Machine-learning estimates, not calculations

Task: estimate the ML-predicted r2SCAN+rVV10 result for molybdenum ditelluride (001) [P21/m] on palladium monogermanide (111) [Pnma].
Answer: interfacial work of separation 1.16 J/m^2

Task: estimate the ML-predicted r2SCAN+rVV10 result for scandium fluoride (110) [Pm-3m] on barium stannate (110) [Pm-3m].
Answer: interfacial work of separation 2.27 J/m^2

Task: estimate the ML-predicted r2SCAN+rVV10 result for PmPo (100) [Fm-3m] on titanium digermanide (111) [Fddd].
Answer: interfacial work of separation 1.17 J/m^2

Q: What does ML-predicted r2SCAN+rVV10 give for cobalt (100) [Fm-3m] on NbRuSb (100) [F-43m] (remark: this method failed a lab check: work of separation)?
A: The interfacial work of separation is 2.86 J/m^2.

Q: What does ML-predicted r2SCAN+rVV10 give for Fm-3m Cu(110) on Pnma SrCaSn(100) (remark: this method failed a lab check: work of separation)?
A: The interfacial work of separation is 1.69 J/m^2.

Q: What does ML-predicted r2SCAN+rVV10 give for niobium disilicide (0001) [P6222] on cadmium sulfide (110) [F-43m] (remark: this method failed a lab check: work of separation)?
A: The interfacial work of separation is 1.24 J/m^2.

Task: estimate the ML-predicted r2SCAN+rVV10 result for tantalum triselenide (001) [P21/m] on magnesium oxide (100) [Fm-3m] (remark: this method failed a lab check: work of separation).
Answer: interfacial work of separation 0.37 J/m^2

Task: estimate the ML-predicted r2SCAN+rVV10 result for zirconium diboride (10-11) [P6/mmm] on ruthenium dioxide (110) [P42/mnm].
Answer: interfacial work of separation 3.16 J/m^2